Crystal, Space group, Functional, Elastic constant (C12) [GPa]
LiB6C, Amm2, ML-r2SCAN, 54
Sc15IrGe32, Cm, ML-r2SCAN, 56
AgMg2InTe4, I-42m, ML-r2SCAN+rVV10, 36
C10H18O4Pt, Cmcm, ML-r2SCAN+rVV10, 9
CaCuSn2B4O12, P-1, ML-r2SCAN+U, 113
La6Ge2ClS3, C2/m, ML-r2SCAN+rVV10, 28
Cu4Ir3Si, Pmm2, ML-r2SCAN, 177
Co6Ir9S20, Pmmm, ML-r2SCAN, 84
VMoTe4, Cm, ML-r2SCAN+rVV10, 22
Sr2PdP3, P21/c, ML-r2SCAN+rVV10, 41
U4CoIn12, Im-3m, ML-r2SCAN, 41
LuV31C31H, P2/m, ML-r2SCAN, 156
CsK2SrCl5, Immm, ML-r2SCAN, 7
Zr3TiSi4, Pm, ML-r2SCAN, 82
Ca2Ni2IrRuO8, I4/mmm, ML-r2SCAN, 97
La6RuGa2, P-62m, ML-r2SCAN, 35
calcium gallate, C2, ML-r2SCAN, 60
SrCoO2, R-3m, ML-r2SCAN+U, 78
Sc3Au3Ga8, Immm, ML-r2SCAN, 82
La6As3TeO2, C2/m, ML-r2SCAN, 39
Y3Al9Sb2Ru3Au6, Pm-3m, ML-r2SCAN, 87
Cu24GeSb3PdPt3, P4mm, ML-r2SCAN, 120
BaCu2Au3, Pbcm, ML-r2SCAN, 72
Dy3BeCrS7, P63, ML-r2SCAN and HSE06, 32
Sc6TiZn5, Cmmm, ML-r2SCAN, 13
MgIn2GaAgS6, C2221, ML-r2SCAN, 37
TiWGe4, Pm, ML-r2SCAN, 79
CeSb6Ge4, P-6m2, ML-r2SCAN, 36
Zr2Os3P3, Pnma, ML-r2SCAN, 176
HfMgCo4, Pca21, ML-r2SCAN, 120
SrGaO(BO3), P21/c, ML-r2SCAN, 51
CaBaPt4In2, P-6m2, ML-r2SCAN, 80